YRhAl11 in C2/m by ML-DFT (r2SCAN) => predicted E_gap 0.0 eV
NiNbO4 in C2/m by ML-DFT (r2SCAN) => predicted E_gap 0.1 eV
Sc8Al6Si11Ni12 in I4/mmm by ML-DFT (r2SCAN) => predicted E_gap 0.0 eV
Sc7Au2Te2 in Imm2 by ML-DFT (r2SCAN) => predicted E_gap 0.0 eV
LaCuSnSbPd in P2_1/m by ML-DFT (r2SCAN) => predicted E_gap 0.0 eV
Y3ScC12 in P4/mmm by ML-DFT (r2SCAN) => predicted E_gap 0.0 eV
Ca(OH)F in Pnma by ML-r²SCAN+rVV10 => predicted E_gap 5.7 eV
Zn2Sn2As3P in Pc by ML-r²SCANh => predicted E_gap 1.1 eV
MnInF3 in Ama2 by ML-r²SCAN+U => predicted E_gap 2.4 eV
Cs2HgPtCl6 in I4/mmm by ML-r²SCAN+rVV10 => predicted E_gap 1.3 eV
SrIn2Al2 in I4/mmm by ML-r²SCAN+rVV10 => predicted E_gap 0.0 eV
V63WN64 in Fm-3m by ML-DFT (PBEsol) => predicted E_gap 0.0 eV